| Crystal | Space group | System | Method | Remark | Result |
|---|---|---|---|---|---|
| C12H6O2I4 | C2 | - | ML-r2SCAN+rVV10 | - | hole effective mass mh* 3 m₀ |
| Mg₈PtLi₂ | P4/mmm | - | ML-r2SCAN meta-GGA | - | shear elastic modulus 25 GPa |
| Zn₂CsO₂F₅ | P6₃/mmc | - | ML-r2SCAN meta-GGA | - | high-frequency dielectric constant ε∞ (r2SCAN) 2.4 |
| VLiAs₂Se₆ | C2 | - | ML-r2SCAN+rVV10 | - | average electron effective mass 2.2 m₀ |
| Pd₂CoAs₂O₈ (010) surface | P1̄ | - | ML-r2SCAN+U | - | E_surf 0.6 J/m^2 |
| Bi(0001) in contact with Hf-terminated orthorhombic perovskite-type SrHfO₃(101) | - | - | ML-r2SCAN+rVV10 with HSE06 band edges | - | φBn 3.2 eV |
| La₂Zr₂O₇(110) (Fd3̄m)/ZnGeAs₂(101) (I4̄2d) | - | - | ML-r2SCAN+rVV10 | this method failed a lab check | ideal work of separation (W_sep) 0.6 J/m^2 |
| Fm-3m CaO(100) on Cmcm MgTi2O5(001) | - | - | ML-r2SCAN+rVV10 with HSE06 band edges | - | VBO (CaO relative to MgTi₂O₅) 0.7 eV |
| Pd₁₂Fe₂Cu₂Te₇ | P4̄3m | - | ML-r2SCAN meta-GGA | - | ΔEf -0.2 eV per atom |
| Ge₃N₄(101̄0) (P31c)/CdS(100) (F4̄3m) | - | - | ML-r2SCAN+rVV10 | this method failed a lab check | ideal work of separation (W_sep) 1.6 J/m^2 |
| HgFr₂O₂ | I4/mmm | - | ML-r2SCAN meta-GGA | - | high-frequency dielectric constant ε∞ (r2SCAN) 3.3 |
| AgAcO₂ (011̄2) surface | R3̄m | from the bulk band edges | ML-r2SCAN meta-GGA | - | IP 4.8 eV |
| Zr₄As₂O₁₃ | C2 | - | ML-r2SCAN meta-GGA | - | average electron effective mass 1.7 m₀ |
| amorphous Nb₂O₅/Al₂O₃-doped HfO₂ (9 mol% Nb₂O₅ and 4 mol% Al₂O₃) | - | - | ML-r2SCAN+rVV10 | a learned potential made the glass | formation energy -3.6 eV per atom |
| Fd-3m Si(110) on Pm-3m BaSnO3(100), fit 3 | - | - | ML-r2SCAN+rVV10 | this method failed a lab check | ideal work of separation (W_sep) 2.2 J/m^2 |
| Fe₆Si₅ | C2/m | Fe and Si on each other's sites, charge: 0 | ML-r2SCAN meta-GGA | - | formation energy of a pair of neighbouring anti-site defects 1.1 eV |